ML-r²SCAN gives SrCo2Sn2(3 0 1) surface (I4/mmm, #139) a specific surface energy of 0.88 J m-2. ML-HSE06 gives a Mg atom occupying a Cu lattice site (MgCu) in Cu2BeSiSe4 (I-42m, #121) (remark: further charges may be stable) a (−/0) CTL above the VBM of 1.67 eV. ML-r²SCAN predicts that the interface between W3La and alumina (remark: a learned potential made the glass) has a W_sep (unrelaxed) of 2.34 J m-2. ML-r²SCAN predicts that SrNiCuP2 (I-4m2) has a predicted E_gap of 0.00 eV. ML-r2SCAN with HSE06 band edges gives a Fe atom occupying an Y lattice site (FeY) in YTaRh2Sb2 (Pmn21, #31) (remark: further charges may be stable) a (−/0) CTL above the VBM of 0.42 eV. ML-HSE06 gives amorphous Ga20Ge6Mg3Se71 (remark: a learned potential made the glass) a predicted gap without tail states of 2.03 eV. ML-r2SCAN+rVV10 gives a film of yttrium(0001) on lithium oxide (110) (remark: this method failed a lab check) a separation work of 1.43 J m-2. an ML model of the study of adsorption in HSE06 (starting from r2SCAN's structures) gives Y5Be3Nb12S31(1 0 -1) surface (Pc, #7) a ΔE_O* (HSE06) of -0.26 eV.